Neural-network predictions for known or invented materials (not first-principles results):

* monoclinic MgZnTe2 (Cm, #8): ML-HSE06 predicted band gap 2.66 eV
* amorphous P30Se56Ti14: ML-r²SCAN with HSE06's shift (remark: a learned potential made the glass; this method failed a lab check) predicted Tauc-plot optical bandgap 1.45 eV
* rhombohedral Hf6Ni3S4O8 (R-3, #148), at 300 K: ML-r2SCAN lattice contribution to thermal conductivity in the isotopically pure limit 3.5 W/m·K
* SnS2 monolayer contacted by NiTe2: ML-r²SCAN+rVV10 with HSE06 band edges (remark: this method failed a lab check) Schottky barrier to the conduction band 0.25 eV